Approximate values: calculated results with some random noise added.

When beryllium occupying germanium or silicon sites at the interface of silicon grown on (001)-oriented Si0.75Ge0.25 (1.66×10¹⁴ cm⁻²) (remark: the alloy is an ordered stand-in) is treated with approximate HSE06, the energy relative to the main interface site (in place of Si, in the second atomic layer of Si0.75Ge0.25) is 0.0 eV.
For Ga- or In-site Cd at the In0.25Ga0.75N-on-GaN(0001) interface (2.85×10¹⁴ cm⁻²) (remark: a nearly equal site gives another shift), we find the approximate r2SCAN energy relative to the main interface site (in place of Ga, in the third atomic layer of GaN) to be 0.13 eV.
Approximate r2SCAN predicts the energy relative to the main interface site (in place of Si, in the interior of Si0.5Ge0.5) for Zn in place of Ge or Si at the interface of Si0.5Ge0.5 on Si(111) (1.95×10¹⁴ per cm²) (remark: the alloy is an ordered stand-in) to be about -0.06 eV.
The energy relative to the main interface site (in place of N, in the second atomic layer of GaN) obtained with approximate r2SCAN for the P-on-N substitutional defect at the interface of AlN on (0001)-oriented GaN (2.85×10¹⁴ cm⁻²) is -0.01 eV.
This section concerns the C-on-As substitutional defect at the interface of In0.25Ga0.75As on (001)-oriented GaAs (1.56×10¹⁴ cm⁻²), whose energy relative to the main interface site (in place of As, in the eighth atomic layer of GaAs) in approximate r2SCAN is 0.1 eV.
The approximate HSE06 functional places the energy relative to the main interface site (in place of Si, in the first atomic layer of Si) for Si0.5Ge0.5 on (111) Si with Se substitution for either Ge or Si at the interface (1.95×10¹⁴ cm⁻²) (remark: the alloy is an ordered stand-in) at 0.02 eV.
Modelling Te in place of N at the interface of AlN on GaN(0001) (2.85×10¹⁴ per cm²) with approximate HSE06, one finds that the energy relative to the main interface site (in place of N, in the second atomic layer of GaN) is about 0.07 eV.
Turning to the Ge/Si(001) heterojunction with Be on an interfacial Ge or Si site (1.69×10¹⁴ cm⁻²), the approximate HSE06 energy relative to the main interface site (in place of Ge, in the second atomic layer of Ge) amounts to about 0.02 eV.
For Al- or Ga-site Zn at the AlAs-on-GaAs(001) interface (1.56×10¹⁴ cm⁻²), the energy relative to the main interface site (in place of Ga, in the fourth atomic layer of GaAs) at the approximate HSE06 level of theory is about 0.1 eV.
The approximate r2SCAN value of the energy relative to the main interface site (in place of Sb, in the seventh atomic layer of GaSb) for the N-on-Sb substitutional defect at the interface of InAs on (001)-oriented GaSb (1.33×10¹⁴ cm⁻²) is 0.3 eV.
Question: For interstitial Cl at the Ge/Si0.25Ge0.75(001) interface (1.59×10¹⁴ cm⁻²) (remark: another sort of site lies lower; the alloy is an ordered stand-in), what is the energy relative to the main interface site (as an interstitial, in the interior of Ge) in approximate r2SCAN? Answer: 0.14 eV.
Applied to interstitial Cl at the In0.5Al0.5As/In0.5Ga0.5As(001) interface (1.44×10¹⁴ cm⁻²), approximate HSE06 gives the energy relative to the main interface site (as an interstitial, in the interface) as -0.01 eV.
Within approximate r2SCAN, the energy relative to the main interface site (in place of Ga, in the second atomic layer of GaAs) for Ga- or In-site Cd at the In0.5Ga0.5P-on-GaAs(001) interface (1.56×10¹⁴ cm⁻²) comes to 0.02 eV.
